Machine-learning estimates, not calculations

We ran ML-predicted r²SCAN+rVV10 on the cubic ScS(100)/orthorhombic SrSnO<sub>3</sub>(010) interface (remark: this method failed a lab check: work of separation) and found that its work of separation is 2.5 J/m². When the hexagonal Ti(0001)/cubic PtAl(100) interface is calculated with ML-predicted r²SCAN+rVV10, the work of separation is 4.1 J/m². We ran ML-predicted r²SCAN+rVV10 on Pm-3m Ti3AlC(100) on P4/mmm CoPt(100) and found that its work of separation is 4.6 J/m². We ran ML-predicted r²SCAN+rVV10 on the cubic LaRh<sub>2</sub>(110)/cubic La<sub>2</sub>Zr<sub>2</sub>O<sub>7</sub>(110) interface (remark: this method failed a lab check: work of separation) and found that its work of separation is 1.3 J/m². We ran ML-predicted r²SCAN+rVV10 on Y(0001) on VC(110) (rock salt structure) (remark: this method has passed no lab check, and failed one on pairs that react) and found that its work of separation is 4.4 J/m². When the trigonal Ni<sub>2</sub>In<sub>3</sub>(10-10)/cubic Co<sub>2</sub>MnSi(111) interface is calculated with ML-predicted r²SCAN+rVV10, the work of separation is 3.4 J/m². When the cubic HfN(100)/hexagonal Tc(0001) interface is calculated with ML-predicted r²SCAN+rVV10, the work of separation is 3.6 J/m². We ran ML-predicted r²SCAN+rVV10 on the cubic Si(110)/tetragonal ZnSiAs<sub>2</sub>(110) interface and found that its work of separation is 2.5 J/m². When the tetragonal Hf<sub>3</sub>Si<sub>2</sub>(100)/tetragonal WSi<sub>2</sub>(001) interface is calculated with ML-predicted r²SCAN+rVV10, the work of separation is 3.7 J/m². We ran ML-predicted r²SCAN+rVV10 on the cubic Pd(111)/cubic ScAl<sub>3</sub>(100) interface and found that its work of separation is 4.7 J/m². We ran ML-predicted r²SCAN+rVV10 on Fd-3m NdMg2(110) on Pm-3m RuAl(100) and found that its work of separation is 4.2 J/m². When the orthorhombic CuSe<sub>2</sub>(010)/tetragonal NbAs(001) interface is calculated with ML-predicted r²SCAN+rVV10, the work of separation is 2.7 J/m². We ran ML-predicted r²SCAN+rVV10 on I4/mmm La2BiO2(101) on Cmcm ScSi(010) and found that its work of separation is 1.6 J/m². We ran ML-predicted r²SCAN+rVV10 on the orthorhombic TaNi<sub>3</sub>(001)/monoclinic As<sub>2</sub>Te<sub>3</sub>(001) interface (remark: this method failed a lab check: work of separation) and found that its work of separation is 2.3 J/m². We ran ML-predicted r²SCAN+rVV10 on P63/mmc Zn(10-10) on Pm-3m NbRh3(111) and found that its work of separation is 4.1 J/m². We ran ML-predicted r²SCAN+rVV10 on the rhombohedral RbSmO<sub>2</sub>(0001)/orthorhombic CsCuO(010) interface and found that its work of separation is 0.5 J/m².